Estimated by a model fitted to DFT

| compound | symmetry | system | functional | result |
|---|---|---|---|---|
| β-Ga2O3 | - | Ag_Ga-Fe_i complex | surrogate HSE06 | complex binding energy for total charge +2 0.67 eV |
| rutile TiO2 | - | single C atom replacing O and a single F atom replacing O on neighbouring sites | ML-predicted HSE06 | binding energy (positive if they attract) (C_O(+4) + F_O(+1) → C_O–F_O(+5)) 0.08 eV |
| monoclinic ZrO2 | P21/c | complex of B replacing a Zr atom and Cu in place of one Zr atom | surrogate HSE06 | binding energy (Fermi level at the conduction band's bottom) 0.06 eV |
| alpha-quartz SiO2 | P3221 | S at a site normally held by O and Na occupying one Si site on neighbouring sites | surrogate HSE06 | binding energy (positive if they attract) (Na_Si(-1) + S_O(0) → Na_Si–S_O(-1)) 4.19 eV |
| monoclinic HfO2 | P21/c | one Cr atom in an interstitial position paired with substitutional Na on the Hf site at nearest-neighbour distance | surrogate HSE06 | binding energy of the complex formed via Na_Hf(-1) + Cr_i(+4) → Na_Hf–Cr_i(+3) 2.14 eV |
| rhombohedral LaAlO3 | - | N on O's site next to Zn on Al's site | estimated HSE06 | binding energy for all-neutral constituents 1.16 eV |
| bixbyite In2O3 | - | complex of an Al atom occupying an In site and S on the O site | surrogate HSE06 | binding energy (positive if they attract) (Al_In(0) + S_O(0) → Al_In–S_O(0)) 0.32 eV |
| beta-Si3N4 | - | one Ga atom in place of a host N atom next to In substituting for Si | ML-predicted HSE06 | binding energy (positive if they attract) (between neutral defects) 2.58 eV |